Crystal & Theory & Remark & n-SBH [eV] \\
\hline
cubic LaRu$_2$(111) on an orthorhombic Ag$_2$GeO$_3$(001) substrate & ML-r2SCAN+rVV10 with HSE06 band edges & this method failed a lab check & 0.0 \\
cubic Nb$_3$Sn(100) on a tetragonal InGaSb$_2$(100) [zincblende (110)] substrate & ML-r2SCAN+rVV10 with HSE06 band edges & this method failed a lab check & 0.0 \\
hexagonal AuSn(10$\bar{1}$1) on a cubic SrO(100) substrate & ML-r2SCAN+rVV10 with HSE06 band edges & this method failed a lab check & 2.3 \\
P4/mmm MnPt(101) on Cm AlGa3N4(010) [wurtzite (11-20)] & ML-r2SCAN+rVV10 with HSE06 band edges & this method failed a lab check & 1.7 \\
fcc Cu(111) on a trigonal SrZn$_2$P$_2$(0001) substrate & ML-r2SCAN+rVV10 with HSE06 band edges & this method failed a lab check & 0.6 \\
Fm-3m Ag(100) on I-42d AgAlS2(103) & ML-r2SCAN+rVV10 with HSE06 band edges & this method failed a lab check & 1.6 \\
hexagonal MoC(10$\bar{1}$0) on a monoclinic SrSiO$_3$(11$\bar{1}$) substrate & ML-r2SCAN+rVV10 with HSE06 band edges & this method failed a lab check & 2.6 \\
rutile-type RuO$_2$(101) on a tetragonal BaWO$_4$(101) substrate, coincidence cell 3 & ML-r2SCAN+rVV10 with HSE06 band edges & this method failed a lab check & 3.0 \\